According to ML-r2SCAN with HSE06 band edges, Hf5Si3/Si(111), with H segregation (remark: this method failed a lab check) has an n-SBH of 0.41 eV.